| crystal | method | remark | work of separation [J/m²] |
|---|---|---|---|
| Im-3m Ra(110) on P63/mmc Lu(10-10) | ML-r²SCAN+rVV10 | this method failed a lab check | 1.1 |
| AcH2(110)/FeSe2(010), fit 2 | ML-r²SCAN+rVV10 | this method failed a lab check | 2.0 |